AlP (space group F-43m), S on P's site / ML-r²SCAN with HSE06 band edges (remark: further charges may be stable) / (-/0) thermodynamic transition level above the valence band edge 2.55 eV